To the reader: each result here is what a machine-learned model estimates the named functional would give, not a calculation or measurement. Some random noise has been added.

If you need the complex binding energy for neutral defects (energy cost of separating the pair) for Cr on Ge's site next to Cu on Ge's site in diamond-cubic Ge (Fd-3m), ML-predicted HSE06 gives 0.3 eV.
If you need the relaxed work of separation for an interface holding F at a dose of 2.6e14 cm^-2 between La(111) and Ti2N(101) (remark: not checked against measurements), ML-predicted r2SCAN gives 1.8 J/m2.
If you need the binding energy (positive if they attract) (between neutral defects) for Ag on La's site next to interstitial Ag in rhombohedral LaAlO3 (R-3c), ML-predicted HSE06 gives 5.8 eV.
When Zn substituting for Ge at the interface of Ge(001) with an overlayer of Er3Si5 (AlB2 type with ordered vacancies) (remark: an idealized interface) is treated with ML-predicted r2SCAN, the interfacial segregation energy is about -1.3 eV.
Evaluating the complex binding energy (neutral pair from neutral constituents, positive means attraction) for Se on C's site next to interstitial Sc in C (Fd-3m) with ML-predicted HSE06 gives 1.6 eV.
What does ML-predicted r2SCAN give for the dopant segregation energy (positive if the dopant prefers the semiconductor interior to every interface site) of interstitial C placed at the ErSi-on-Ge(001) interface (remark: an idealized interface)? -2.9 eV.
The ML-predicted r2SCAN data give the best-site segregation energy (interface minus semiconductor interior) for substitutional P in the interfacial region of FeGe/Ge(001) (remark: an idealized interface) as -1.9 eV.
Density functional theory with ML-predicted HSE06 puts the cluster binding energy (isolated neutral vacancy and dopants minus the neutral cluster) for the vacancy-dopant cluster ZnC3V in diamond-cubic Ge (Fd-3m) at 1.12 eV.
In ML-predicted r2SCAN, the relaxed work of separation (cost per unit area of detaching the film, with the impurity on the more favourable face) associated with Ru(0001) on MoO2(-101) with a sheet density of 7.4e14 C atoms per cm² trapped beneath the film (remark: not checked against measurements) is 0.6 J/m2.
When a pair made of ruthenium at the gallium position and oxygen in an interstitial position (Ru_Ga–Oᵢ) in GaP is treated with ML-predicted HSE06, the pair binding energy (energy released on pairing) for neutral defects is 0.75 eV.
[ML-predicted r2SCAN] The segregation energy (final minus initial energy as the dopant leaves the semiconductor interior for the best interface site) for substitutional Ga on the Ge site at the interface of Ge(110) with an overlayer of Ni2Si (Co2Si type) (remark: an idealized interface) is -0.9 eV.
We report the ML-predicted r²SCAN+rVV10 impurity-modified work of separation for C-ended WC(0001) covered first with 5.7e14 atoms/cm² of P and then with Sn(100) (remark: this method has passed no lab check, and failed one on pairs that react) as 0.8 J/m2.
For the minimum segregation energy (interface minus semiconductor interior, at the most favourable site) of an interstitial Zr atom at the ZrPt3/SiGe(110) interface (remark: an idealized interface), ML-predicted r2SCAN yields about -2.4 eV.
For an interstitial Co atom sitting between the Mo3Si (A15) film and the Ge(001) surface (remark: an idealized interface), the segregation energy (dopant energy at the best interface site minus that inside the semiconductor) at the ML-predicted r2SCAN level of theory is -2.83 eV.
With exchange and correlation described by ML-predicted HSE06, the binding energy for neutral pair from neutral constituents (positive = bound) for the Re–H complex (Re_Hf–Hᵢ) in monoclinic HfO₂ is 4.4 eV.
